Machine-learning estimates, not calculations

Formula & Case & Method & Migration barrier [eV] \\
\hline
zinc-blende GaP & interstitial Br atom carrying total charge +1 & surrogate r2SCAN & 1.09 \\